Machine-learning estimates, not calculations

Compound, Space group, System, Functional, Result
ZnO, -, "O-site P with an adjacent O vacancy [+1], wurtzite", estimated HSE06, migration enthalpy 1.86 eV
Al2O3, C2/m, "Ru atom at an interstitial site carrying total charge 0, θ-phase", estimated r2SCAN, energy barrier for diffusion (excluding formation) 0.66 eV
YOF, R-3m, "interstitially diffusing Zr carrying total charge +2, rhombohedral", estimated r2SCAN, hopping barrier for long-range diffusion 1.92 eV
Ga2O3, C2/m, "interstitial W diffusion, β-phase, charge +2", ML-r2SCAN, migration barrier 1.38 eV
SiC, -, "Si-site K with an adjacent Si vacancy, q = -2, 4H", ML-estimated r2SCAN, kinetic barrier to long-range diffusion 3.6 eV
GaP, -, "Ru in interstitial configuration in the +1 charge state, zinc-blende", ML-estimated HSE06, migration barrier 0.95 eV
Cu, Fm-3m, "Br substituting Cu and migrating via a Cu vacancy, fcc", estimated r2SCAN, kinetic barrier to long-range diffusion 0.77 eV
Si, -, "In_Si with a neighbouring V_Si in the -2 charge state, diamond-cubic", ML-HSE06, migration enthalpy 2.06 eV